Estimates for ideal, clean interfaces

[ML-estimated r²SCAN+rVV10] 413 MAX phase AlTi4N3(0001)/orthorhombic CrB(021) interface: separation work = 6.3 J/m²
[ML-estimated r²SCAN+rVV10] Pna21 ZnCl2(010) on Pm-3m Na3OCl(110): separation work = 1.2 J/m²